Na₂TaH₆ (C2/m); ML-r²SCAN; formation energy from the elements -0.25 eV per atom
CoPd5Cu4 (P4/mmm); ML-r²SCAN; formation energy from the elements -0.07 eV per atom